Properties predicted by machine learning for possibly hypothetical materials (not first-principles results)

ML-r2SCAN+rVV10 gives two-layer NiSeO₃ (remark: this method failed a lab check) an ideal work of separation of 0.344 J/m^2.
ML-HSE06 with spin–orbit coupling gives In₀.₆₈₇₅Ga₀.₃₁₂₅As/AlSb, coherently strained to (001)-oriented GaAs₀.₈₇₅Sb₀.₁₂₅ (remark: this method failed a lab check) a valence band offset of In₀.₆₈₇₅Ga₀.₃₁₂₅As with respect to AlSb of -0.47 eV.